Neural-network predictions for materials that may not exist (not simulated directly):

ML-r2SCAN predicts that MgSnO2 in Pbca, #61 has an enthalpy of formation of -2.09 eV atom⁻¹.
ML-HSE06 gives HfScB12 in P4/mmm, #123 an estimated band gap of 0.00 eV.
ML-HSE06, on the structure from r2SCAN+U predicts that Ti3Fe5S3O9 in C2/m has an electronic contribution to the relative permittivity at the HSE06 level of 6.57.
ML-r2SCAN predicts that YCu4Ga in Cmmm, #65 has a G-modulus of 54 GPa.
ML-r2SCAN+rVV10 predicts that the (1 0 1) W5Al surface in Cmmm, #65 has a work function φ of 4.44 eV.
ML-r2SCAN predicts that the (100) surface of CsRe4O12 in Im-3m has a work function φ of 4.55 eV.
ML-r2SCAN gives NaLiTh6Ta4Te12 in P-6, #174 a G-modulus of 32.7 GPa.
ML-r2SCAN gives a dilute Y impurity in platinum (Pt) in P6_3/mmc, #194 a heat of solution with respect to the pure elemental solute of -3.72 eV.
ML-r2SCAN+rVV10 predicts that rutile IrO2(100)/tetragonal Cu2ZnGeSe4(103) (remark: this method failed a lab check) has an interfacial work of separation of 1.53 J/m^2.
ML-r2SCAN+rVV10 predicts that amorphous Si0.65Ta0.35O0.933N0.828 (remark: a learned potential made the glass) has a Young's modulus (Y) of 135 GPa.
ML-HSE06 gives Zr4PaN7 in C2/m, #12 a high-frequency dielectric constant of 8.9.
ML-r2SCAN+rVV10 gives amorphous 92.5ZnO–3.8In2O3–3.8B2O3 (mol%) (remark: a learned potential made the glass) a per-atom formation energy of -1.64 eV atom⁻¹.
ML-r2SCAN+rVV10 predicts that CsTlBr3 in F222, #22 has a hole effective mass of 0.67 m_e.
ML-r2SCAN+rVV10 predicts that the (1 0 0) LaAu2 surface in Fd-3m, #227 has a work function φ of 3.38 eV.
ML-r2SCAN gives the (1 1 0) Al2SSe2 surface in I4_1md, #109 an ionization potential (IP) of 6.07 eV.
ML-r2SCAN with HSE06's shift predicts that amorphous Ba36Hf35Ta29 oxide (remark: a learned potential made the glass; this method failed a lab check) has an estimated optical gap E_opt from Tauc extrapolation of 5.25 eV.